Surrogate-model predictions

When R-3m KYS2(0001) on R-3m RbNdSe2(10-14) is calculated with ML-r²SCAN+rVV10, the work of separation is 0.36 J/m².

We ran ML-r²SCAN+rVV10 on P4/nmm LaSF(001) on I41/amd HfSiO4(110) and found that its work of separation is 0.61 J/m².

When hexagonal Co(10-11) with a hexagonal Ru7B3(10-10) overlayer is calculated with ML-r²SCAN+rVV10, the work of separation is 4.71 J/m².

We ran ML-r²SCAN+rVV10 on cubic LaPt2(110) with an orthorhombic ScGe2(021) overlayer and found that its work of separation is 2.83 J/m².

When trigonal La2O2S(01-11) with a tetragonal YSi2(101) overlayer is calculated with ML-r²SCAN+rVV10 (remark: this method failed a lab check: work of separation), the work of separation is 1.27 J/m².

We ran ML-r²SCAN+rVV10 on hexagonal Ta4AlC3(0001) with a hexagonal ZrB2(10-11) overlayer and found that its work of separation is 4.33 J/m².

When Pnma LaGaO3(110) on P-3m1 HfS2(0001) is calculated with ML-r²SCAN+rVV10, the work of separation is 0.36 J/m².

When P63/mmc Mg(0001) on I41/a CaMoO4(001) is calculated with ML-r²SCAN+rVV10 (remark: this method failed a lab check: work of separation), the work of separation is 0.8 J/m².

When rhombohedral RbLuSe2(0001) with a TiO2(101) [I41/amd] overlayer is calculated with ML-r²SCAN+rVV10, the work of separation is 0.36 J/m².

When cubic CaS(100) with a tetragonal Mo2N(001) overlayer is calculated with ML-r²SCAN+rVV10 (remark: this method failed a lab check: work of separation), the work of separation is 0.98 J/m².

When Ba(110) on top of YVO4(110) is calculated with ML-r²SCAN+rVV10 (remark: this method failed a lab check: a work of adhesion's change between two substrates), the work of separation is 1.09 J/m².

When trigonal BeF2(10-11) with a cubic KHgF3(110) overlayer is calculated with ML-r²SCAN+rVV10, the work of separation is 1.2 J/m².

We ran ML-r²SCAN+rVV10 on cubic MgCu2(110) with an orthorhombic Cu2SnTe3(010) overlayer and found that its work of separation is 1.63 J/m².

When P63/mmc Hf(10-10) on R-3m RbDyS2(10-11) is calculated with ML-r²SCAN+rVV10 (remark: this method failed a lab check: work of separation), the work of separation is 1.7 J/m².

When rhombohedral RbNdO2(0001) with a rhombohedral RbHoSe2(11-20) overlayer is calculated with ML-r²SCAN+rVV10, the work of separation is 0.44 J/m².

When cubic MgAg(110) with a tetragonal Mo2N(100) overlayer is calculated with ML-r²SCAN+rVV10, the work of separation is 2.26 J/m².

When Fd-3m YNi2(110) on P42/nmc ZrO2(100) is calculated with ML-r²SCAN+rVV10 (remark: this method failed a lab check: work of separation), the work of separation is 2.37 J/m².

When SiC(111)A [F-43m] with a hexagonal MoS2(0001) overlayer is calculated with ML-r²SCAN+rVV10, the work of separation is 1.13 J/m².

We ran ML-r²SCAN+rVV10 on cubic Rb3AuO(110) with a cubic SrTiO3(110) overlayer and found that its work of separation is 0.57 J/m².

We ran ML-r²SCAN+rVV10 on Ta(110) on top of Al2SiO5(101) (remark: this method failed a lab check: a work of adhesion's change between two substrates) and found that its work of separation is 1.57 J/m².

We ran ML-r²SCAN+rVV10 on P6/mmm NbB2(0001) on P-6m2 InSe(0001) (remark: this method failed a lab check: work of separation) and found that its work of separation is 2 J/m².

We ran ML-r²SCAN+rVV10 on orthorhombic DyCl3(010) with an orthorhombic BiInO3(100) overlayer and found that its work of separation is 0.44 J/m².

We ran ML-r²SCAN+rVV10 on Fd-3m LaRh2(111) on Fm-3m HfC(100) and found that its work of separation is 2.34 J/m².

We ran ML-r²SCAN+rVV10 on cubic Al(110) with a cubic Ra(110) overlayer and found that its work of separation is 1.26 J/m².